According to ML-r²SCAN, SPt4Ga2Al (space group R-3m) has an E_f of -0.63 eV/atom.
At the ML-r²SCAN level, Rh21Mn2B6 (space group Fm-3m) (remark: without LO-TO splitting) shows a highest optical phonon frequency at Γ of 525 cm-1.
At the ML-r²SCAN level, Ir2HoSi2 (space group P4/nmm) shows a ħω_p of 4.12 eV.
At the ML-r²SCAN with HSE06's shift level, amorphous Ti75Cu25 oxide (remark: a learned potential made the glass; this method failed a lab check) shows an estimated optical gap E_opt from Tauc extrapolation of 3.78 eV.
At the ML-r²SCAN level, glassy AlTiZrSiOx (Al:Ti:Zr:Si = 66:16:15:3) (remark: a learned potential made the glass) shows a static dielectric constant of 12.9.
According to ML-r²SCAN+rVV10, R-3m PtCoO2(0001) on P42/mnm ZnF2(100) (remark: this method failed a lab check) has an interfacial work of separation of 2.11 J/m^2.
According to ML-r²SCAN, Zr3Cu4Si2/AlSb (110) has an interfacial energy σ of 0.80 J/m^2.
At the ML-r²SCAN+rVV10 with HSE06 band edges level, the cubic C (110)/tetragonal LaCuOSe (102) heterointerface shows a band offset VBM(C) − VBM(LaCuOSe) of -0.83 eV.
According to ML-HSE, FeGaRb3F9 (space group P-3m1) has an estimated band gap E_g of 5.30 eV.
At the ML-r²SCAN+rVV10 level, a (100)-oriented ZrCr2Se5 surface (space group C2/m) shows a surface energy of 0.42 J/m^2.
According to ML-r²SCAN, V8Y7O24 (space group Cm) (at a temperature of 300 K) has an isotopically pure κ_ph of 4.7 W m⁻¹ K⁻¹.
According to ML-r²SCAN+rVV10, NaTm2Lu2Cl13 (space group Cmmm) has a bulk modulus of 20.0 GPa.
At the ML-r²SCAN+rVV10 level, NiPd3Rh8 (space group P21) shows an α_V/3 at 300 K of 9.5 10⁻⁶/K.
At the ML-r²SCAN level, Nb10Ca22O47 (space group P1) shows an electron band mass of 7.5 m₀.
According to ML-r²SCAN and r²SCAN+rVV10, SmTlSe2 (space group R-3m) has an electronic part of the relative permittivity (ε_el) of 7.51.
At the ML-r²SCAN level, an amorphous SiO2/HfO2 stack with an oxide layer whose cations are 75% boron and 25% tantalum (remark: a learned potential made the glass; this method failed a lab check; the HfO2 is largely crystalline) shows a shift in threshold voltage of -0.218 V.